A fitted model's guesses for real and hypothetical materials:

formula  theory  remark  interface separation energy [J/m^2]
F-43m ZnSe(110) on Im-3 IrAs3(110), fit 3  ML-r²SCAN+rVV10  this method failed a lab check  1.05
P42/mnm IrO2(110) on Pnma Sr3SiO(100)  ML-r²SCAN+rVV10  this method failed a lab check  2.82
hexagonal TaS2(0001) on top of monoclinic Pt6Si5(001)  ML-r²SCAN+rVV10  this method failed a lab check  1.36
cubic HfB12(100) on top of monoclinic NbSb2(001)  ML-r²SCAN+rVV10  this method failed a lab check  3.16
hexagonal V2AlC(0001) on top of trigonal Ta2C(01-11), lattice match 2  ML-r²SCAN+rVV10  this method failed a lab check  4.99
tetragonal Hg2GeSe4(001) on top of cubic BaSnO3(110)  ML-r²SCAN+rVV10  this method failed a lab check  0.57
tetragonal CoSn2(101) on top of hexagonal MoN(10-10)  ML-r²SCAN+rVV10  this method failed a lab check  2.00
cubic La2Hf2O7(110) on top of orthorhombic La2TiO5(100), lattice match 3  ML-r²SCAN+rVV10  this method failed a lab check  1.45
cubic RbCaF3(100) on top of cubic ThN(100)  ML-r²SCAN+rVV10  this method failed a lab check  1.06
cubic ZrMo2(100) on top of rhombohedral BaGeF6(11-20)  ML-r²SCAN+rVV10  this method failed a lab check  1.20
P4/mbm Nb3B2(100) on Fd-3m CoCr2O4(110)  ML-r²SCAN+rVV10  this method failed a lab check  3.23
Fm-3m Al(111) on P-3m1 Er2O2Se(0001)  ML-r²SCAN+rVV10  this method failed a lab check  0.89
cubic SrTiO3(110) on top of monoclinic Ba3P14(011)  ML-r²SCAN+rVV10  this method failed a lab check  0.51
fcc Au(111) on top of half-Heusler LiZnP(110)  ML-r²SCAN+rVV10  this method failed a lab check  1.30
hexagonal Pt2B(0001) on top of tetragonal TlAlF4(001)  ML-r²SCAN+rVV10  this method failed a lab check  0.44
orthorhombic PbZrO3(100) on top of cubic Si(100)  ML-r²SCAN+rVV10  this method failed a lab check  1.19
P4/nmm ZrSiSe(001) on Pnma MoO3(100)  ML-r²SCAN+rVV10  this method failed a lab check  0.28
tetragonal Ba4As2O(110) on top of cubic BaS(100)  ML-r²SCAN+rVV10  this method failed a lab check  0.47
hexagonal ZrB2(10-11) on top of tetragonal HfSiS(001)  ML-r²SCAN+rVV10  this method failed a lab check  1.19
hexagonal CaAgP(10-10) on top of cubic ZrO2(110)  ML-r²SCAN+rVV10  this method failed a lab check  1.54
R-3m YOF(0001) on P42/mnm SnO2(101)  ML-r²SCAN+rVV10  this method failed a lab check  1.12
Pm-3m ZrRh3(110) on I41/a HfGeO4(001)  ML-r²SCAN+rVV10  this method failed a lab check  2.00
cubic YZn(111) on top of tetragonal BaS3(100)  ML-r²SCAN+rVV10  this method failed a lab check  3.72
tetragonal MgF2(110) on top of cubic AlAs(110)  ML-r²SCAN+rVV10  this method failed a lab check  0.65